Machine-learning estimates, not calculations

Calculations on Na on In's site next to interstitial Be in bixbyite In2O3 (Ia-3) with ML-HSE yield a complex binding energy (positive if bound) for Na(In)′ + Be(i)•• ⇌ (Na(In)–Be(i))• of 1.88 eV.